Surrogate-model predictions

When the complex formed by substitutional S and substitutional Cl in silicon-I is calculated with surrogate DFT-HSE06, the binding energy Eb for EF = Ev + Eg/2 (isolated defects minus complex) is 2.39 eV.

When the complex formed by Ni at an interstitial site and Be at an interstitial site in h-boron nitride in P63/mmc, #194 is calculated with surrogate DFT-HSE06 (remark: shallow levels aren't counted), the (3+/2+) thermodynamic transition level below the conduction band edge is 5.36 eV.

When the complex formed by K at an interstitial site and F replacing O in low quartz (silica) is calculated with ML-DFT-HSE06, the binding energy Eb for F_O′ + K_i• -> (F_O–K_i)× (isolated defects minus complex) is 1.78 eV.

We ran ML-estimated DFT-HSE06 on Mo on Zr's site next to Ta on Zr's site in monoclinic ZrO2 in P21/c (remark: shallow levels aren't counted) and found that its (2+/+) thermodynamic transition level above the valence band edge is 3.08 eV.

We ran ML-predicted DFT-HSE06 on Ta on Zn's site next to interstitial Cl in zinc-blende ZnSe in F-43m and found that its binding energy Eb for Ta_Zn• + Cl_i• -> (Ta_Zn–Cl_i)•• (isolated defects minus complex) is -0.05 eV.

When the complex formed by a vacant Ga site and Ge replacing Ga in cubic gallium arsenide is calculated with ML-estimated DFT-HSE06 (remark: shallow levels aren't counted), the (0/-) thermodynamic transition level above the valence band edge is 0.21 eV.

When the complex formed by Mg replacing Ga and C replacing Ga in beta-gallium(III) oxide in C2/m, #12 is calculated with ML-estimated DFT-HSE06, the binding energy Eb for C_Ga• + Mg_Ga′ -> (C_Ga–Mg_Ga)× (isolated defects minus complex) is 0.7 eV.

When the complex formed by Mg replacing Hf and Li replacing Hf in HZO in Pc, #7 (an ordered alloy) is calculated with ML-DFT-HSE06, the binding energy Eb for n-type limit, EF = Ec (isolated defects minus complex) is -0.75 eV.

We ran estimated DFT-HSE06 on the complex formed by C at an interstitial site and Sc replacing Ga in wurtzite gallium nitride and found that its binding energy Eb for Sc_Ga× + C_i•• -> (Sc_Ga–C_i)•• (isolated defects minus complex) is 0.34 eV.

When Ti-vacancy-assisted migration of Ti-site Br in C54 titanium disilicide is calculated with ML-predicted DFT-r2SCAN, the migration barrier is 3.84 eV.

We ran surrogate DFT-HSE06 on the complex formed by Cu at an interstitial site and substitutional Te in germanium-I and found that its binding energy Eb for Te_Ge•• + Cu_i• + 2 e⁻ -> (Te_Ge–Cu_i)• (isolated defects minus complex) is 0.01 eV.

When the complex formed by Fe replacing Zn and Cl replacing O in B4 zinc oxide is calculated with estimated DFT-HSE06 (remark: shallow levels aren't counted), the (2+/+) thermodynamic transition level above the valence band edge is 1.01 eV.

We ran ML-DFT-HSE06 on the complex formed by F replacing Te and F replacing Te in zinc-blende cadmium telluride and found that its binding energy Eb for F_Te• + F_Te• -> (F_Te–F_Te)•• (isolated defects minus complex) is 0.23 eV.

We ran surrogate DFT-HSE06 on the complex formed by F at an interstitial site and Sn replacing Y in cubic yttria (remark: shallow levels aren't counted) and found that its (2+/+) thermodynamic transition level below the conduction band edge is 5.32 eV.

When the complex formed by Na at an interstitial site and Sn replacing In in bixbyite indium(III) oxide is calculated with ML-DFT-HSE06, the binding energy Eb for Sn_In• + Na_i• -> (Sn_In–Na_i)•• (isolated defects minus complex) is -0.34 eV.

We ran surrogate DFT-HSE06 on the complex formed by Na at an interstitial site and Cd replacing Ga in CuAu-type As2GaIn (an ordered alloy) and found that its binding energy Eb for Cd_Ga′ + Na_i• -> (Cd_Ga–Na_i)× (isolated defects minus complex) is 0.41 eV.